compound & symmetry & theory & electron band mass [m₀] \\
\hline
SrIn$_{2}$NpF$_{8}$ & Pmmm, #47 & ML-r2SCAN & 22.5 \\
Ba6SrZnSn8O24 & Amm2 & ML-r2SCAN & 0.269 \\
La$_{2}$MgS$_{4}$ & Pnma, #62 & ML-r2SCAN & 1.10 \\
CsLiThS$_{3}$ & R$\bar{3}$, #148 & ML-r²SCAN+rVV10 & 1.19 \\
RbScF4 & Cmc21 & ML-r2SCAN & 4.8 \\
CdGa$_{2}$SeTe$_{3}$ & P6$_{2}$22, #180 & ML-r2SCAN & 0.170 \\
KLaS$_{4}$ & P4/nbm, #125 & ML-r²SCAN+rVV10 & 0.72 \\
Sr$_{14}$Y$_{7}$Be$_{2}$ZnBi$_{7}$Se$_{38}$ & Cm, #8 & ML-r2SCAN & 0.52 \\
(HNO$_{3}$)(XeF$_{2}$) & Pnma, #62 & ML-r²SCAN+rVV10 & 4.3 \\
InSnMoO6 & P42nm & ML-r²SCAN+U & 3.5 \\
Na$_{3}$VH$_{6}$ & P4$_{3}$32, #212 & ML-r²SCAN+rVV10 & 2.8 \\
In$_{5}$CuHg$_{2}$Te$_{9}$ & P2$_{1}$2$_{1}$2$_{1}$, #19 & ML-r²SCAN+rVV10 & 0.086 \\
Ca5Se4S & Immm & ML-r²SCAN+rVV10 & 0.41 \\
K$_{3}$TlCo$_{2}$Br$_{8}$ & P$\bar{3}$m1, #164 & ML-r²SCAN+U+rVV10 & 14.4 \\
BiPd2F11 & I4/mcm & ML-r2SCAN & 1.06 \\
SrSi$_{64}$H$_{6}$Pt$_{2}$ & R3, #146 & ML-r2SCAN & 0.45 \\
LaAcGaN$_{3}$ & C2/c, #15 & ML-r²SCAN+rVV10 & 0.70 \\
Zn3GaAlTe6 & R3 & ML-r2SCAN & 0.35 \\
NaYbMnH$_{6}$ & I$\bar{4}$, #82 & ML-r2SCAN & 5.5 \\
LaU$_{2}$CrBi$_{2}$O$_{12}$ & P$\bar{3}$1c, #163 & ML-r²SCAN+U & 26.0 \\
BaCo14FeO16 & Pmmm & ML-r²SCAN+U & 1.94 \\
Ag2Se2O5 & P1 & ML-r2SCAN & 1.28 \\
K$_{2}$LiBiF$_{6}$ & Fm$\bar{3}$m, #225 & ML-r2SCAN & 1.78 \\
Ba$_{2}$HfSe$_{4}$ & I4/mmm, #139 & ML-r²SCAN+rVV10 & 0.248 \\